# Machine-learning estimates for materials that may not exist (not first-principles results)

When VPd5Ga2 (#139) is calculated with ML-r²SCAN, the plasma frequency is 2.78 eV. When the (331) facet of Mg2MnSn (#225) is calculated with ML-r²SCAN, the work function is 3.81 eV. When KCo4Sb6Te6 (#165) is calculated with ML-r²SCAN, the bulk modulus is 42.2 GPa. When the (0001) facet of Ra2Ba3Nb4O15 (#164) is calculated with ML-r²SCAN, the ionization potential is 4.97 eV. When monolayer MoSSe (S side down) on As(0001) is calculated with ML-r2SCAN+rVV10 with HSE06 band edges (remark: this method failed a lab check), the electron barrier is 0.17 eV. We ran ML-r2SCAN+rVV10 on double-layer SiI4O12 (remark: this method failed a lab check) and found that its work of separation is 0.640 J/m². When Pd9AuAl2 (#123) is calculated with ML-r²SCAN, the plasma frequency is 4.38 eV. We ran ML-r²SCAN on Zr8V4Fe2C9 (P63/mmc) and found that its shear modulus is 125 GPa. When a Hg0.625Zn0.3125Mg0.0625Te/CdTe heterostructure (substrate: MgTe(001)) is calculated with ML-HSE06+SOC (remark: this method failed a lab check), the electron barrier from the first layer into the second is 0.60 eV. When P-1 Ca2V2O7(100) on I4/mcm BaTe2(112), fit 3 is calculated with ML-r2SCAN+rVV10 (remark: this method failed a lab check), the work of separation is 0.69 J/m². We ran ML-r²SCAN on the (11-22) facet of Lu9Cu7Sb2Te4S3 (#187) and found that its work function is 3.54 eV. We ran ML-HSEsol on BeAl3As3Se (#31) and found that its electronic permittivity is 7.65. When amorphous Ga20Ge20Se60 is calculated with ML-r2SCAN+rVV10 (remark: a learned potential made the glass), the density is 4.59 g/cm³. When the (110) facet of NaCaHgSb (#216) is calculated with ML-r²SCAN, the ionization potential is 3.48 eV. We ran ML-r²SCAN on SiB15PC2 (#156) and found that its hole mass is 0.74 m_e. We ran ML-r2SCAN+rVV10 with HSE06 band edges on the Ti9Se2(010)/ZnTe(111)B interface, coincidence cell 3 (remark: this method failed a lab check) and found that its electron barrier is 1.05 eV. We ran ML-r²SCAN on Pr2Pd6CN7 (#8) and found that its bulk modulus is 140 GPa. When Ga on the Ge site in Ga4Fe8Ge3O21 (#19) is calculated with ML-DD-RSH-CAM (remark: further charges may be stable), the transition level above valence band (+1/0) is 0.86 eV. We ran ML-r2SCAN+rVV10 on Cs2Sr8PoAs5H3 (#2) and found that its mean electron mass is 1.03 electron masses. We ran ML-HSE06+SOC on a Ge/SiGe (Ge content 62.5%) heterostructure (substrate: Si0.75Ge0.25(001)) (remark: this method failed a lab check) and found that its hole barrier from the first layer into the second is 0.40 eV. We ran ML-r²SCAN on a-Fe–Ni–B (84 at.% Fe, 9 at.% Ni and 7 at.% B) (remark: a learned potential made the glass) and found that its density is 7.64 g/cm³. We ran ML-r2SCAN+rVV10 on the Mg(10-10)/monolayer WSi2N4 junction and found that its unrelaxed work of separation is 0.20 J/m². We ran ML-r²SCAN on Mn3Pt (#63) and found that its energy of formation is -0.44 eV per atom. We ran ML-r²SCAN on K2Sr2SiTe5 (#5) (remark: without LO-TO splitting) and found that its top optical phonon is 342 cm⁻¹.